Surrogate-model predictions

α-quartz SiO2 (P3221), Fe on Si's site next to Zr on Si's site / surrogate HSE06 / binding energy E$_b$ (positive = bound) for (Fe$_\text{Si}$-Zr$_\text{Si}$)$^{+1}$ from Fe$_\text{Si}^{+1}$ + Zr$_\text{Si}^{0}$ 0.33 eV
4H-silicon carbide, Se–vacancy complex (SeC–VSi) / ML-estimated HSE06 (remark: shallow levels aren't counted) / double acceptor level (−1/−2) above E$_v$ 2.51 eV
cuprous oxide (Pn-3m, cubic), Na–Te complex (NaCu–TeO) / estimated HSE06 / binding energy E$_b$ (positive = bound) for (Na$_\text{Cu}$-Te$_\text{O}$)$^{+1}$ from Na$_\text{Cu}^{0}$ + Te$_\text{O}^{+1}$ 0.39 eV
diamond cubic silicon (Fd-3m, cubic), Ge–Ni complex (Ge$_\text{Si}$–Ni$_\text{i}$) / ML-estimated HSE06 / binding energy E$_b$ (positive = bound) for (Ge$_\text{Si}$-Ni$_\text{i}$)$^{0}$ from Ge$_\text{Si}^{0}$ + Ni$_\text{i}^{0}$ -0.07 eV